Rh(SeO4)F in P-1, 300 K by ML-r²SCAN → isotopically pure lattice thermal conductivity 7.4 W/(m K)
Al (111) deposited on Mg3Nb6O11 (0001) by ML-r²SCAN+rVV10 with HSE06 band edges (remark: this method failed a lab check) → Schottky barrier to the conduction band 0.57 eV